Rough figures, taken from calculations and perturbed at random

Hf0.5Zr0.5O2 in hafnia's polar orthorhombic form, with Hf and Zr in alternate (001) planes, scandium replacing a hafnium atom next to a Sr_Hf substitution by approximate HSE06 → transition level below conduction band (0/-1) 4.18 eV
α-Al2O3, substitutional Hf on the Al sublattice paired with substitutional Hf on the Al sublattice by approximate HSE06 → transition level above valence band (0/-1) 7 eV
β-Ga2O3, complex of S in place of one O atom and S on the O site by approximate HSE06 → neutral binding energy 0 eV
zinc-blende CdTe, As on the Te site paired with a V_Te vacancy by approximate HSE06 → neutral complex dissociation energy 1.18 eV
4H-SiC (P63mc), substitutional S on the C site immediately neighbouring P occupying one Si site by approximate HSE06 → E_B (neutral) 0.99 eV
wurtzite GaN, Fe on Ga's site next to Li on Ga's site by approximate HSE06 → binding energy of the -2 complex 0.1 eV
GaP, Hf_int with charge 0, zinc-blende, unpaired electrons: 2 by approximate HSE06 → migration enthalpy (in all three dimensions) 1.43 eV
cubic BAs, Si on B's site next to Si on B's site by approximate HSE06 → +1/0 level relative to the VBM 1.23 eV